Fm-3m Ag(110) on a Fd-3m Gd2Sn2O7(110) substrate by ML-r2SCAN+rVV10 with HSE06 band edges (remark: this method failed a lab check; 4f levels left out) → electron barrier height 1.5 eV
Hf2TiGe3Sb2Te in P4/nmm by ML-r2SCAN+rVV10 → G 65 GPa
a-GeAsS3 by ML-r2SCAN+D3 (remark: a learned potential made the glass) → estimated band gap (tail states excluded) 2.2 eV
C8H12CrK2N12 in R-3 by ML-r2SCAN+rVV10 → m_h 24 m_0